Estimates, from a fitted model

For each compound: ML-estimated melting temperature [kelvin]; ML-estimated volume per atom [Å³]
hexagonal BaAgN (space group P63/mmc) | 1177 22
Al1.4Cu0.6GeO4 | 1604 10.4
K4TaRe2Cl17 | 630 28
Br7Ce2Rb | 963 34
DySe | 2468 23
Cs2MoBr6 | 844 34
Li2CaO2 | 1874 10.7
Pd13Yb | 1746 15.5
Rb0.24K2.76GdCl6 | 959 31
HfAs4 (space group Fm-3m) | 1291 19.9
FePd2Cl6 | 655 23
Rb2TiF6 | 849 16.4
Na6Sm2Te3N8 | 1053 18.0
H3C2Cl11 | 207 23
Ta2Mo | 2885 17.2
N15I17 | 345 28